Values estimated by a neural network (not first-principles results):

ML-HSE run on Ag2ZnSiTe4 in I-4, Si vacancy (remark: further charges may be stable) finished: acceptor level (0/-) above Ev = 0.8 eV
ML-r2SCAN with HSE06 band edges run on rhombohedral NaZn4P3 in R-3m, Si replacing P (remark: further charges may be stable) finished: acceptor level (0/-) above Ev = 0.0 eV
ML-DD-RSH-CAM run on rhombohedral Li2Ta4O11 in R-3c, Li antisite on the Ta site (remark: further charges may be stable) finished: acceptor level (0/-) above Ev = 2.6 eV
ML-DD-RSH-CAM run on orthorhombic Tl2GeS3 in Cmc2_1, Ag replacing Ge (remark: further charges may be stable) finished: acceptor level (0/-) above Ev = 0.6 eV